Properties predicted by machine learning for materials that may not exist (not calculations).

ZrNi₃ on H-terminated diamond(111) | ML-r2SCAN meta-GGA | specific interface energy γi: 0.98 J/m²
GeSe in Ama2 | ML-HSE06, on the structure from r²SCAN+rVV10 | ion-clamped dielectric constant from the HSE06 hybrid functional: 13.0
hafnium (Hf) in P6₃/mmc, isolated Mg solute atom | ML-r2SCAN meta-GGA | impurity solution energy relative to its pure element: 0.38 eV
Cc Cu2SnS3(010) on Fm-3m LiF(100) | ML-r²SCAN+rVV10 with HSE06 band edges | valence band offset Ev(film) − Ev(substrate): 4.77 eV
Zn2In2O5 in Ima2, (010) surface | ML-RPBE | RPBE adsorption energy of H: -0.77 eV
PtInTaO₆ in P4₂nm, at 300 K | ML-r2SCAN meta-GGA | lattice thermal conductivity without isotope scattering: 16.6 W/m-K
Fe(110)/1L antimonene junction | ML-r²SCAN+rVV10 | Wad (unrelaxed): 1.65 J/m²
Ni₃Ge on diamond(001) | ML-r2SCAN meta-GGA | specific interface energy γi: 3.78 J/m²
Ir₃AuBi₈ in R3̄ | ML-r2SCAN meta-GGA | mean linear CTE at 300 K: 10.5 10⁻⁶/K
amorphous P52Ag18S30 | ML-r²SCAN with HSE06's shift (remark: a learned potential made the glass; this method failed a lab check) | estimated Tauc gap: 1.21 eV
Sr₄Ta₆Fe₉Bi₂₃O₃ in Pm | ML-HSE06 hybrid DFT | estimated band gap Eg: 0.00 eV
Na3AgO2 in Ibam, interstitial O, in the growth that favours it most | ML-r²SCAN with HSE06 band edges (remark: further charges may be stable) | formation energy with the Fermi level at midgap: 1.42 eV